Estimates, from a fitted model

Thanks — so Ag7GeSe5Br has an ML-estimated bandgap of 1.20 eV, right?